Rough figures, taken from calculations and perturbed at random

diamond-cubic Ge, Ge vacancy
functional: approximate HSE06
remark: at or just beyond a band edge in HSE06
position of the +1/0 level above the VBM: -0.31 eV

Hf0.5Zr0.5O2 in hafnia's polar orthorhombic form, with Hf and Zr in alternate (001) planes, C on the O sublattice and N on the O sublattice side by side
functional: approximate HSE06
remark: a level of C_O–N_O may be missing
transition level above valence band (+1/0): 2.93 eV

YOF [R-3m], Ti migration by the interstitial mechanism, rhombohedral, charge +2, unpaired electrons: 2
functional: approximate r2SCAN
remark: 1 of the search's elastic bands or relaxations gave no result, which could hide a lower path; r2SCAN's barrier changed by +0.44 eV from the smaller supercell to the larger, so it may not be converged in the cell's size; In r2SCAN the search met a form with two or more host atoms on other elements' sites, 3.8 eV under the path's top
migration barrier (within the (0 0 1) plane): 5.18 eV

β-Ga2O3, nearest-neighbor pair of titanium in place of one gallium atom and carbon on the oxygen site
functional: approximate HSE06
remark: the host may rearrange around C_O–Ti_Ga(+5); C_O–Ti_Ga(+5) may not be converged
distance of the +5/+3 level below the conduction band: 2.19 eV

rutile SnO2 [P42/mnm], complex of aluminum at a tin site and indium replacing a tin atom
functional: approximate HSE06
association energy for Al_Sn(0) + In_Sn(-1) → Al_Sn–In_Sn(-1): 0.3 eV

cubic In2O3, interstitial O in the first coordination shell of the Si_In substitutional defect
functional: approximate HSE06
transition level above valence band (+3/+2): -0.26 eV

baddeleyite (ZrO2), Nb substituting for Zr beside Ge substituting for Zr
functional: approximate HSE06
ε(-2/-3) − E_V: 4.69 eV

α-Al2O3, N_O-N_O pair
functional: approximate HSE06
binding energy of the complex formed via N_O(+1) + N_O(+1) → N_O–N_O(+2): 3.23 eV